compound; symmetry; system; method; isotope-pure lattice thermal conductivity (LTC) [W m⁻¹ K⁻¹]
LiMnP; P4/nmm; at 300 K; ML-r²SCAN; 9.4
Li4CdGe2Te2Se5; P1; at 300 K; ML-r²SCAN; 2.59